Surrogate-model predictions

Within ML-estimated r2SCAN+rVV10, Pa-3 RuS₂ (100)/Pm-3m UO₃ (100) is found to have an ideal work of separation (W_sep) of 1.01 J/m².
Within ML-estimated r2SCAN+rVV10, Pm-3n Nb₃Te (110)/F-43m YPtSb (110) (remark: this method failed a lab check: work of separation) is found to have an ideal work of separation (W_sep) of 2.91 J/m².
R-3c LaCuO₃ (11-20)/P6/mmm ThNi₂ (10-10) was studied in ML-estimated r2SCAN+rVV10, where its ideal work of separation (W_sep) equals 5.89 J/m².
Within ML-estimated r2SCAN+rVV10, P4/mmm Ba₂Nb₅O₉ (001)/Pm-3m BaSnO₃ (110) (remark: this method failed a lab check: work of separation) is found to have an ideal work of separation (W_sep) of 2.04 J/m².
Within ML-estimated r2SCAN+rVV10, P6₃/mmc MoS₂ (0001)/Cmce KO (110) is found to have an ideal work of separation (W_sep) of 0.43 J/m².
Fd-3m Fe₃O₄ (111)/P6₃/mmc Ru (0001) was studied in ML-estimated r2SCAN+rVV10, where its ideal work of separation (W_sep) equals 3.18 J/m².
Fm-3m Ni (110)/P6₃/mmc Mg₃BN₃ (10-12) was studied in ML-estimated r2SCAN+rVV10 (remark: this method failed a lab check: work of separation), where its ideal work of separation (W_sep) equals 1.8 J/m².
Fm-3m LaSe (100)/Fm-3m BaSe (100) was studied in ML-estimated r2SCAN+rVV10 (remark: this method failed a lab check: work of separation), where its ideal work of separation (W_sep) equals 0.49 J/m².